Machine-learning estimates, not calculations

α-quartz SiO2 [P3221], single Hf atom replacing Si with the Zn-on-Si substitution as its nearest neighbour
functional: estimated HSE06
remark: shallow levels aren't counted
charge transition level (-1/-2) below the conduction band minimum: 4.65 eV

rutile GeO2, As on the Ge sublattice and the Cr_i defect on neighbouring sites
functional: ML-HSE06
remark: shallow levels aren't counted
CBM-referenced depth of ε(+2/+1): 1.34 eV